Estimates for ideal, clean interfaces

## trigonal MgBe₂N₂(0001) with a cubic Al(111) overlayer
ML-estimated r²SCAN+rVV10 results
remark: this method failed a lab check: work of separation
work of separation per unit area: 0.88 J m-2

## tetragonal Cr₅B₃(001) with a tetragonal TaP(001) overlayer
ML-estimated r²SCAN+rVV10 results
work of separation per unit area: 5.49 J m-2

## cubic KH(100) with a tetragonal MgGeP₂(001) overlayer
ML-estimated r²SCAN+rVV10 results
work of separation per unit area: 1.12 J m-2

## Pm-3m HfRu(100) on Fm-3m ZrC(100)
ML-estimated r²SCAN+rVV10 results
work of separation per unit area: 4.82 J m-2

## P63mc Ru7B3(0001) on P63/mmc Li3P(10-10)
ML-estimated r²SCAN+rVV10 results
remark: this method failed a lab check: work of separation
work of separation per unit area: 2.64 J m-2

## rhombohedral B₆As(101̄1) with a monoclinic BaBiO₃(101̄) overlayer
ML-estimated r²SCAN+rVV10 results
work of separation per unit area: 3.38 J m-2

## Fd-3m LaMg2(100) on P63/mmc BaAgP(10-10)
ML-estimated r²SCAN+rVV10 results
remark: this method failed a lab check: work of separation
work of separation per unit area: 1.48 J m-2

## hexagonal ZnO(101̄0) with an orthorhombic Mg₂SiO₄(010) overlayer
ML-estimated r²SCAN+rVV10 results
work of separation per unit area: 1.65 J m-2

## cubic Cs₂SnCl₆(100) with an orthorhombic ZrSi₂(010) overlayer
ML-estimated r²SCAN+rVV10 results
remark: this method failed a lab check: work of separation
work of separation per unit area: 0.43 J m-2

## orthorhombic Ba₂ZnAs₂(010) with a trigonal Li₂ZrF₆(101̄0) overlayer
ML-estimated r²SCAN+rVV10 results
work of separation per unit area: 0.62 J m-2

## rhombohedral RbSmO₂(101̄1) with a hexagonal Mg(0001) overlayer
ML-estimated r²SCAN+rVV10 results
remark: this method failed a lab check: work of separation
work of separation per unit area: 0.28 J m-2